Ag₈Ga₂Ni₆Pd₄Zn (P4/mmm) by ML-DFT (r2SCAN) → spin polarization of the current 36 %
BiNi₂Ti₅ (I4/mmm) by ML-DFT (r2SCAN) → spin polarization of the current 6 %